compound	space group	theory	highest zone-centre LO frequency [1/cm]
BaMgAg4F8	P1	ML-r2SCAN meta-GGA	513
monoclinic erbium niobate (ErNbO4)	C2/c	ML-r2SCAN meta-GGA	839
monoclinic ZnH2C4O4	C2/c	ML-r2SCAN meta-GGA	3271
Na3Y3US8	R-3m	ML-r2SCAN meta-GGA	326
monoclinic Cs2NaVF6	C2/m	ML-r2SCAN+U	557
trigonal Ga2SiN3	P31m	ML-r2SCAN meta-GGA	933
trigonal BaOF	P-3m1	ML-r2SCAN+U	795
monoclinic Li4Ca3Ge2N6	C2/m	ML-r2SCAN meta-GGA	792
monoclinic magnesium cobaltite (MgCo2O4)	P2/m	ML-r2SCAN meta-GGA	717
tetragonal KGe2Br5	I4/mcm	ML-r2SCAN+rVV10	222
CuBTe2	Pna21	ML-r2SCAN+rVV10	569
triclinic CaFe2(PO4)2	P1	ML-r2SCAN+U	1174
orthorhombic ZnGaOP	Pca21	ML-r2SCAN meta-GGA	567
monoclinic Ca2Ti4O9F2	C2/m	ML-r2SCAN meta-GGA	881
tetragonal Rb2BaV4O12	P4/nbm	ML-r2SCAN meta-GGA	1027
monoclinic Nd2Se2BrCl	P21/c	ML-r2SCAN+rVV10	261